Surrogate-model predictions

Task: estimate the ML-r2SCAN+rVV10 result for a Be(10-11) [P6_3/mmc]/NdS2(100) [P2_1/c] junction (remark: this method failed a lab check: work of separation).
Answer: work of separation (WoS) 1.37 J m⁻²

Task: estimate the ML-r2SCAN+rVV10 result for a RhSi(111) [P2_13]/NiSi2(111) [Fm-3m] junction.
Answer: work of separation (WoS) 3.62 J m⁻²

Task: estimate the ML-r2SCAN+rVV10 result for a PtSi(101) [Pnma]/YH2(110) [Fm-3m] junction.
Answer: work of separation (WoS) 2.28 J m⁻²

Q: What does ML-r2SCAN+rVV10 give for Pm-3m HoRh(111) on Fm-3m Rb2S(111) (remark: this method failed a lab check: work of separation)?
A: The work of separation (WoS) is 0.88 J m⁻².

Task: estimate the ML-r2SCAN+rVV10 result for a Rb2PtS2(001) [Immm]/As2Te3(201) [C2/m] junction.
Answer: work of separation (WoS) 0.36 J m⁻²

Q: What does ML-r2SCAN+rVV10 give for C2/m CuAl(11-2) on I4/mmm SnF4(001) (remark: this method failed a lab check: work of separation)?
A: The work of separation (WoS) is 1.55 J m⁻².

Q: What does ML-r2SCAN+rVV10 give for a CaAg(111) [Cmcm]/WC(10-10) [P-6m2] junction?
A: The work of separation (WoS) is 2.39 J m⁻².

Task: estimate the ML-r2SCAN+rVV10 result for a CaF2(111) [Fm-3m]/CaSO4(100) [Cmcm] junction.
Answer: work of separation (WoS) 0.45 J m⁻²

Task: estimate the ML-r2SCAN+rVV10 result for Fm-3m Ni(110) on P4/mmm TaRu(110).
Answer: work of separation (WoS) 5.17 J m⁻²

Task: estimate the ML-r2SCAN+rVV10 result for a K3Sb(0001) [P6_3/mmc]/YPO4(100) [I4_1/amd] junction.
Answer: work of separation (WoS) 0.45 J m⁻²

Task: estimate the ML-r2SCAN+rVV10 result for a LaZn(100) [Pm-3m]/Pr2O3(100) [Ia-3] junction (remark: this method failed a lab check: work of separation).
Answer: work of separation (WoS) 1.63 J m⁻²

Q: What does ML-r2SCAN+rVV10 give for a W(111) [Pm-3n]/GeTe(11-20) [R3m] junction (remark: this method failed a lab check: work of separation)?
A: The work of separation (WoS) is 3.12 J m⁻².

Q: What does ML-r2SCAN+rVV10 give for the Ce(001)–HfN(110) interface (remark: this method has passed no lab check, and failed one on pairs that react)?
A: The interfacial cleavage energy is 3.13 J m⁻².

Q: What does ML-r2SCAN+rVV10 give for a TmIn3(111) [Pm-3m]/GaSe(0001) [P-6m2] junction (remark: this method failed a lab check: work of separation)?
A: The work of separation (WoS) is 0.51 J m⁻².

Q: What does ML-r2SCAN+rVV10 give for a Co2Si(001) [Pnma]/PdCu3(100) [Pm-3m] junction?
A: The work of separation (WoS) is 3.49 J m⁻².

Task: estimate the ML-r2SCAN+rVV10 result for the NiAl(110)–Pd2Si(10−11) interface (remark: this method has passed no lab check, and failed one on pairs that react).
Answer: interfacial cleavage energy 2.95 J m⁻²